Surrogate-model predictions

ML-estimated r2SCAN+rVV10 predicts that an I4/mcm Ta₂Si(112)/R3̄m Ba₃P₂O₈(0001) stack (remark: this method failed a lab check: work of separation) has an ideal work of separation (W_sep) of 0.9 J/m2. ML-estimated r2SCAN+rVV10 predicts that Ccce AuSn4(010) on F-43m BAs(100) (remark: this method failed a lab check: work of separation) has an ideal work of separation (W_sep) of 1.7 J/m2. ML-estimated r2SCAN+rVV10 predicts that Pnma Nb2C(201) on P-6m2 NbN(10-10) has an ideal work of separation (W_sep) of 3.5 J/m2. ML-estimated r2SCAN+rVV10 gives an I4₁/amd YSi₂(001)/P6₃/mmc Zr₂InN(0001) stack an ideal work of separation (W_sep) of 3.8 J/m2.